Within ML-HSE06 on a learned potential's paths, O vacancy hopping in sillenite Bi12TiO20 (ion charge: 1, path: the easiest) is found to have a migration barrier of 0.57 eV.